The following values are all machine-learning estimates of the named functional's results, rather than calculations or measurements. Some random noise has been added.

In this work, the minimum segregation energy (interface minus semiconductor interior, at the most favourable site) for an interface between GdSi2 and Si(001) containing an extra Cu atom between lattice sites (remark: an idealized interface) at the ML-estimated r2SCAN level is -1.4 eV.
In the case of Sn occupying one Si site at the interface of Ni3Ge (Cu3Au type) on Si(001) (remark: an idealized interface), the segregation energy per dopant atom from ML-estimated r2SCAN is about -0.5 eV.
Note on the SrSi/Si(110) heterointerface hosting As on the Si sublattice (remark: an idealized interface): bulk-to-interface transfer energy (dopant energy at the best interface site minus that in the semiconductor) with ML-estimated r2SCAN is -1.52 eV.
Applied to Ru(0001) on B-type pentoxide-type Ta2O5(100) with 6.2 atoms/nm² of N between them (remark: not checked against measurements), ML-estimated r2SCAN gives the work of separation after relaxation as 0.7 J/m2.
The short answer is that the ML-estimated r2SCAN dopant segregation energy (positive if the dopant prefers the semiconductor interior to every interface site) for Bi at a site normally held by Si at the Pt5Ga3/Si(001) interface (remark: an idealized interface) is about -1.08 eV.
The ML-estimated r2SCAN result for the segregation energy per dopant atom of an interface between amorphous Hf0.5Zr0.5O1.45N0.36 and Si(001) containing interstitial Ni (remark: an idealized interface; a learned potential made the glass) is -0.6 eV.
If you need the neutral-state binding energy for MoS2 (P63/mmc) with substitutional Y on the Mo site sitting right next to Sb on the S sublattice, ML-estimated HSE06 gives 0.20 eV.
Property: interfacial segregation energy; system: an interface between NbAl3 (D022) and Si(111) containing P at a site normally held by Si (remark: an idealized interface); ML-estimated r2SCAN value: about -1.2 eV.
For a single W interstitial located at the Si(001)/amorphous HfTiO4 boundary (remark: an idealized interface; a learned potential made the glass), the energy of segregation (dopant at the optimal interface site minus dopant in the semiconductor) expected from ML-estimated r2SCAN is about 0.2 eV.
In the case of the nearest-neighbour configuration of a single N atom replacing O and interstitial Nb in LaAlO3 (remark: all defects neutral), the defect-defect binding energy from ML-estimated HSE06 is 4.4 eV.
We report the ML-estimated r2SCAN segregation energy per atom (most stable interface position minus a position inside the semiconductor) for Te on a host lattice site where Bi meets Si(111) (remark: an idealized interface) as -2.12 eV.
Note that the ML-estimated r2SCAN+rVV10 relaxed interfacial work of separation for the Cu(001)/polar orthorhombic hafnia-type HfO2(110) interface with a sheet density of 2.7e14 Cl atoms per cm² (remark: this method failed a lab check: a work of adhesion's change between two substrates) is 0.5 J/m2.
Within ML-estimated HSE06, the binding energy (energy released when two neutral defects form a neutral pair) for the nearest-neighbour configuration of the Sb_O substitutional defect and B on the Al sublattice in rhombohedral LaAlO3 comes to about 2.2 eV.
In this work, the neutral-pair binding energy for a single Cu interstitial and vanadium at an interstitial site in adjacent positions in the wurtzite BeO lattice at the ML-estimated HSE06 level is 0.1 eV.
The predicted segregation energy for Sn substituting for Si at the buried interface of RhSi-covered SiGe(001) (remark: an idealized interface), using ML-estimated r2SCAN, is -0.14 eV.
ML-estimated HSE06 | the first-neighbour pair formed by Ta substituting for Si and Se at a site normally held by Ge in SiGe | binding energy (cost of moving the two defects far apart, all species neutral) | about 1.6 eV
ML-estimated r2SCAN predicts the segregation energy (energy change on moving the dopant from inside the semiconductor to its most stable interface site) for substitutional B in the interfacial region of amorphous In0.8Nb0.2O1.7/Si(001) (remark: an idealized interface; a learned potential made the glass) to be -0.7 eV.
For an extra Mn atom on the monolayer in the first coordination shell of one F atom adsorbed on the sheet in monolayer MoSe2, ML-estimated HSE06 gives the complex binding energy (sum of the two neutral formation energies minus that of the neutral pair) as about 2.7 eV.
